ML-r2SCAN meta-GGA gives Sr2Ni4InSn3 [No. 115] a predicted energy band gap of 0.0 eV.